TiNb2O6 (space group Cm); ML-r2SCAN+U and HSE06; size of hydrostatic d 3.7 pC/N
AlIr5 (space group Cm, no. 8); ML-DFT (r2SCAN); elastic constant (C44) 140 GPa
Ba4GeAs4 (space group P42/nmc, no. 137); ML-r2SCAN+rVV10; formation energy with spin-orbit coupling -1.2 eV/atom
LaMn2Zn5 (space group Immm, no. 71); ML-DFT (r2SCAN); elastic constant (C11) 113 GPa
La3Y2As4 (space group C2/m, no. 12); ML-r2SCAN+rVV10; resistivity times mean free path 39 ×10⁻¹⁶ Ω m²
RbZrCl3 (space group C2/m); ML-r2SCAN+U+rVV10; bulk over shear modulus 2.2
Y2Ir7Al12 (space group P-6, no. 174); ML-DFT (r2SCAN); states at Fermi level with spin-orbit coupling 0.31 per eV per atom
Mg10Zn2As9Ru3N4 (space group Cmc21); ML-DFT (r2SCAN); vibrational free energy (200 K) 26 meV/atom
Hf7Ti7Be4B8 (space group Pnma, no. 62); ML-DFT (r2SCAN); rms Fermi velocity 1.9 ×10⁵ m/s
Ba3S4I2 (space group C2/m, no. 12); ML-r2SCAN+rVV10; vibrational free energy (600 K) -213 meV/atom
Mg24VNi8PbO35 (space group C2/c, no. 15); ML-r2SCAN+U; density 4.9 g/cm³
Fe2NbZn (space group Fm-3m, no. 225); ML-DFT (r2SCAN); vibrational free energy (50 K) 32 meV/atom